README: all listed values are machine-learned estimates of what the stated method would give and should not be cited as calculations or measurements. Some random noise has been added.

For reference, the surrogate HSE06 pair binding energy (neutral charge states, negative if unbound) for a single Se atom replacing Ge as a nearest neighbour of F on the Si sublattice in SiGe, ordered as zinc blende (the real alloy is random) is 1.85 eV.
[surrogate r2SCAN] The best-site segregation energy (interface minus semiconductor interior) for the amorphous Ga0.7La0.3O1.5/Si(001) heterointerface hosting C substituting for Si (remark: an idealized interface; a learned potential made the glass) is -1.4 eV.
When Pt3Sn on Ge(001) with an interstitial Zn atom at the interface (remark: an idealized interface) is treated with surrogate r2SCAN, the interfacial segregation energy (energy at the preferred interface site, taking the semiconductor interior as zero) is -3.0 eV.
Based on surrogate r2SCAN, the film-substrate work of separation (including relaxation, with the impurity remaining on the surface where it is more stable) for Si-ended X1 oxyorthosilicate-type La2SiO5(010) covered first with Cr at a coverage of 1/3 ML and then with Nb(110) (remark: not checked against measurements) is estimated at 0.92 J/m².
The surrogate HSE06 value of the pair dissociation energy (energy needed to split the neutral pair into isolated neutral defects) for Br occupying one Te site adjacent to one Pd atom in an interstitial position in CdTe (F-43m) is 0.13 eV.
Density functional theory with surrogate r2SCAN puts the best-site segregation energy (interface minus semiconductor interior) for a substitutional N atom in the interfacial region of TiSi2/SiGe(110) (remark: an idealized interface) at about -3.6 eV.
Note that the surrogate HSE06 capture energy (drop in energy on adding one neutral interstitial to the neutral cluster) for a single Nb interstitial bound to a single Ga3V defect in germanium is 3.01 eV.
According to surrogate r2SCAN, the segregation energy (energy change on moving the dopant from inside the semiconductor to its most stable interface site) for an interstitial S atom where V3Pd meets Si(110) (remark: an idealized interface) equals -2.2 eV.
Based on surrogate r2SCAN+rVV10, the work of adhesion (energy per area to part the interface into relaxed surfaces, leaving the impurity where the energy is lower) for Ir(001) on baddeleyite-type ZrO2(-111) with 6.8 atoms/nm² of N trapped beneath the film (remark: this method failed a lab check: a work of adhesion's change between two substrates) is estimated at 1.11 J/m².
The surrogate HSE06 result for the neutral complex binding energy of the first-neighbour pair formed by the B_i defect and N substituting for Ge in Ge (Fd-3m) is 4.29 eV.
Turning to a single Ti atom replacing Zn immediately neighbouring a single Au interstitial in wurtzite ZnO, the surrogate HSE06 association energy (energy released on pairing, with all species neutral) amounts to 1.1 eV.
The best-site segregation energy (interface minus semiconductor interior) obtained with surrogate r2SCAN for a single Ti interstitial at the buried interface of amorphous Ga2O3-covered Ge(001) (remark: an idealized interface; a learned potential made the glass) is -6.8 eV.
Estimated separation energy per unit area (after relaxation, impurity kept on the side that minimizes the energy) for the interface between Cd(0001) and litharge-type SnO(001) containing O impurities at 5.2e14 cm⁻² (remark: this method failed a lab check: a work of adhesion's change between two substrates) (surrogate r2SCAN+rVV10): 0.78 J/m2.
At the surrogate r2SCAN+rVV10 level, the relaxed separation work (lower of the values for leaving the impurity on the film or on the substrate) for Ni(111) on Y2SiO5(-111) (X2 oxyorthosilicate structure) with 13.2 atoms/nm² of Al trapped beneath the film (remark: this method failed a lab check: a work of adhesion's change between two substrates) is about 1.2 J/m².
